Surrogate-model predictions for known or invented materials (not first-principles results)

Formula; Space group; Theory; K0 [GPa]
LiS₄V₃; P4̄3m, No. 215; ML-DFT-r2SCAN; 52